Estimates for ideal, clean interfaces

Task: estimate the ML-predicted r2SCAN+rVV10 result for a cubic ScNiBi (100)/orthorhombic PbCl$_2$ (100) stack.
Answer: separation work 1 J/m^2

Q: What does ML-predicted r2SCAN+rVV10 give for a cubic Mo$_3$Si (110)/tetragonal TiAlN$_2$ (110) [rock salt (100)] stack?
A: The separation work is 2.7 J/m^2.

Task: estimate the ML-predicted r2SCAN+rVV10 result for a tetragonal Ni$_2$B (110)/cubic Ir (111) stack.
Answer: separation work 4.6 J/m^2

Q: What does ML-predicted r2SCAN+rVV10 give for a hexagonal MoC (11$\bar{2}$0)/cubic YMg (100) stack?
A: The separation work is 3.2 J/m^2.

Q: What does ML-predicted r2SCAN+rVV10 give for a cubic TiTc (111)/rhombohedral CaCN$_2$ (01$\bar{1}$2) stack (remark: this method failed a lab check: work of separation)?
A: The separation work is 1.3 J/m^2.

Q: What does ML-predicted r2SCAN+rVV10 give for a cubic Mo (110)/cubic Cs (100) stack?
A: The separation work is 1.1 J/m^2.

Task: estimate the ML-predicted r2SCAN+rVV10 result for Cmcm NiB(010) on P-3m1 SnSe2(0001) (remark: this method failed a lab check: work of separation).
Answer: separation work 0.8 J/m^2

Q: What does ML-predicted r2SCAN+rVV10 give for an orthorhombic IrGe (011)/orthorhombic TaB (111) stack?
A: The separation work is 3.8 J/m^2.

Q: What does ML-predicted r2SCAN+rVV10 give for Re(0001) on ZnTiO3(0001) (ilmenite structure) (remark: this method failed a lab check: a work of adhesion's change between two substrates)?
A: The ideal work of separation (W$_{sep}$) is 1.3 J/m^2.

Q: What does ML-predicted r2SCAN+rVV10 give for a cubic Ag (100)/orthorhombic IrSi (101) stack?
A: The separation work is 2.4 J/m^2.

Task: estimate the ML-predicted r2SCAN+rVV10 result for a hexagonal Ru$_7$B$_3$ (0001)/cubic TiRu (100) stack.
Answer: separation work 5.6 J/m^2

Task: estimate the ML-predicted r2SCAN+rVV10 result for an orthorhombic AuSn$_4$ (010)/tetragonal ZrSiS (001) stack.
Answer: separation work 0.5 J/m^2

Q: What does ML-predicted r2SCAN+rVV10 give for Ni (001) on a VB (101) (CrB structure) substrate (remark: this method has passed no lab check, and failed one on pairs that react)?
A: The ideal work of separation (W$_{sep}$) is 4.7 J/m^2.

Task: estimate the ML-predicted r2SCAN+rVV10 result for P6/mmm YGa2(11-20) on P42/mnm TaO2(110).
Answer: separation work 2.2 J/m^2

Q: What does ML-predicted r2SCAN+rVV10 give for a rhombohedral HgIn (10$\bar{1}$4)/tetragonal Ta$_2$B (101) stack?
A: The separation work is 2.7 J/m^2.

Task: estimate the ML-predicted r2SCAN+rVV10 result for a hexagonal RhTe (10$\bar{1}$0)/monoclinic HgCdO$_2$ (100) stack (remark: this method failed a lab check: work of separation).
Answer: separation work 0.5 J/m^2

Q: What does ML-predicted r2SCAN+rVV10 give for a hexagonal YSi$_2$ (10$\bar{1}$0)/orthorhombic NiB (111) stack?
A: The separation work is 2.2 J/m^2.

Q: What does ML-predicted r2SCAN+rVV10 give for I41/amd Mo2N(001) on P-4m2 Ga2AsP(100) [zincblende (110)] (remark: this method failed a lab check: work of separation)?
A: The separation work is 1.8 J/m^2.

Q: What does ML-predicted r2SCAN+rVV10 give for P21/c Co2Al9(001) on Fm-3m NbC(100)?
A: The separation work is 2.4 J/m^2.

Q: What does ML-predicted r2SCAN+rVV10 give for a cubic Na (111)/cubic LuRh$_2$ (111) stack?
A: The separation work is 1.7 J/m^2.

Q: What does ML-predicted r2SCAN+rVV10 give for Ru (0001) on a NaTaO$_3$ (010) (orthorhombic perovskite structure) substrate (remark: this method failed a lab check: a work of adhesion's change between two substrates)?
A: The ideal work of separation (W$_{sep}$) is 0.9 J/m^2.

Task: estimate the ML-predicted r2SCAN+rVV10 result for a tetragonal YB$_4$ (100)/hexagonal Be (0001) stack.
Answer: separation work 2.1 J/m^2

Task: estimate the ML-predicted r2SCAN+rVV10 result for an orthorhombic PtSi (100)/cubic ZnTe (110) stack (remark: this method failed a lab check: work of separation).
Answer: separation work 1.2 J/m^2

Task: estimate the ML-predicted r2SCAN+rVV10 result for an YGe(001)/RbLaS2(0001) junction (remark: this method failed a lab check: work of separation).
Answer: separation work 0.2 J/m^2

Task: estimate the ML-predicted r2SCAN+rVV10 result for a monoclinic YTaO$_4$ (010)/orthorhombic Ag$_3$PSe$_4$ (010) stack.
Answer: separation work 0.5 J/m^2

Task: estimate the ML-predicted r2SCAN+rVV10 result for an orthorhombic Ag$_2$SeO$_4$ (011)/cubic RbH (110) stack.
Answer: separation work 1.5 J/m^2

Task: estimate the ML-predicted r2SCAN+rVV10 result for a cubic PdSb$_2$ (110)/monoclinic MoTe$_2$ (001) stack.
Answer: separation work 0.6 J/m^2

Task: estimate the ML-predicted r2SCAN+rVV10 result for a cubic TiRe (100)/rhombohedral BaNiF$_6$ (11$\bar{2}$0) stack (remark: this method failed a lab check: work of separation).
Answer: separation work 5 J/m^2

Q: What does ML-predicted r2SCAN+rVV10 give for Fm-3m Pb(100) on Cmcm SrSn(001)?
A: The separation work is 1 J/m^2.

Q: What does ML-predicted r2SCAN+rVV10 give for Ce (001) on a LaScO$_3$ (001) (orthorhombic perovskite structure) substrate (remark: this method failed a lab check: a work of adhesion's change between two substrates)?
A: The ideal work of separation (W$_{sep}$) is 1.7 J/m^2.

Task: estimate the ML-predicted r2SCAN+rVV10 result for a cubic MgPd (111)/hexagonal Hf$_5$Ge$_3$ (0001) stack.
Answer: separation work 3.8 J/m^2

Task: estimate the ML-predicted r2SCAN+rVV10 result for a hexagonal Tb (0001)/cubic GaN (111)A stack (remark: this method failed a lab check: work of separation).
Answer: separation work 3.9 J/m^2